Estimates, from a fitted model

# ML-estimated highest phonon frequency [THz]; ML-estimated formation enthalpy per atom [eV/atom]
tetragonal GdScCo (I4/mmm) = 6.7 -0.24
AgSeN2 = 43 0.53
RbAuI4 = 5.8 -0.63
KAuSe2S8 = 14 -0.19
cubic Mn2B2O7 (Fd-3m) = 36 -2.2
Sb2WS6 = 13 -0.39
PdCo0.92Fe0.08O2 (R-3m) = 21 -1.1
LaLuTeO6 = 22 -2.8
K2SCl6 = 12 -1.1
NbPSi = 13 -0.79
Cu3Se2O9 = 28 -0.8
CsRbMoO4 = 27 -2.2
CaZn0.95Fe0.05SiO4 = 29 -2.9
Cs3HoB2O6 = 39 -2.7
Ca2MgMo0.15W0.85O6 = 25 -3.0
CsCdCO3Cl = 44 -1.7
Bi2Se0.15Te2.85 = 4.2 -0.17
TmCoAsO = 16 -1.9
Ce3Mg2Ge2I3N7 = 24 -1.2
Rb6GePt2F18 = 18 -2.5
MnTe2Cl = 6.8 -0.62
F2 = 33 -0.22
K2TlFeF6 = 16 -2.6
Mg4V2(Se2O7)3 = 28 -1.8
Mn1.6In1.4O4 = 19 -2.0
Yb3NbO8 = 23 -3.4
Cd3Te2Cl2 = 6.9 -0.8
In4SbAs3 = 6.5 -0.24
Fe0.95Cr0.05F2 = 16 -2.5
Cs2CuCaC6N6 = 65 -0.26
La2BaSnO6 = 20 -3.2
RbKPdAs2 = 8.9 -0.57